Estimated by a model fitted to DFT

[ML-predicted r2SCAN+rVV10] P63/mmc Ta2AlC(0001) on Pnma PdSi(101): work of separation W_sep = 4.1 J/m²
[ML-predicted r2SCAN+rVV10] Pm-3m LaSn3(100) deposited on Cmc21 WP2(010): work of separation W_sep = 1.63 J/m²
[ML-predicted r2SCAN+rVV10] Cmcm Pd3Te2(110) deposited on Cmcm ScGe(001): work of separation W_sep = 2.26 J/m²
[ML-predicted r2SCAN+rVV10] Pbam Ti9Se2(100) deposited on P3221 SiO2(10-10) (remark: this method failed a lab check: work of separation): work of separation W_sep = 3.43 J/m²
[ML-predicted r2SCAN+rVV10] C2/c Pd5B2(201) deposited on P63/mmc NiAs(10-10): work of separation W_sep = 2.24 J/m²
[ML-predicted r2SCAN+rVV10] P3121 AlAsO4(01-12) deposited on I4/mmm Sr4As2O(001): work of separation W_sep = 1.56 J/m²
[ML-predicted r2SCAN+rVV10] R-3m NaTmS2(0001) deposited on R3c Ag3AsS3(11-20): work of separation W_sep = 0.76 J/m²
[ML-predicted r2SCAN+rVV10] Pbam Y4C5(010) deposited on P-1 CaGe2O5(010) (remark: this method failed a lab check: work of separation): work of separation W_sep = 1.62 J/m²
[ML-predicted r2SCAN+rVV10] P63/mmc Dy(0001) deposited on P6222 NbGe2(0001): work of separation W_sep = 3.15 J/m²
[ML-predicted r2SCAN+rVV10] Pm-3m NdHg(111) deposited on Fm-3m HfO2(111) (remark: this method failed a lab check: work of separation): work of separation W_sep = 1.08 J/m²
[ML-predicted r2SCAN+rVV10] P63/mcm Hf5Si3(0001) deposited on P63mc ZnS(0001)A [4H polytype] (remark: this method failed a lab check: work of separation): work of separation W_sep = 2.6 J/m²
[ML-predicted r2SCAN+rVV10] Fm-3m NaCl(100) deposited on P63/mmc MgMoN2(10-12): work of separation W_sep = 0.37 J/m²
[ML-predicted r2SCAN+rVV10] I41/amd GdVO4(100) deposited on F-43m CdTe(110): work of separation W_sep = 0.56 J/m²
[ML-predicted r2SCAN+rVV10] R-3m HgIn(10-14) deposited on Fm-3m LaMg3(100): work of separation W_sep = 2 J/m²
[ML-predicted r2SCAN+rVV10] Ca(001)/Re-terminated ReB2(0001) (rhenium diboride type) (remark: this method has passed no lab check, and failed one on pairs that react): work of separation W_sep = 2.31 J/m²
[ML-predicted r2SCAN+rVV10] P63/mmc PtSb(10-11) on P4/mmm TiAl(110): work of separation W_sep = 3.21 J/m²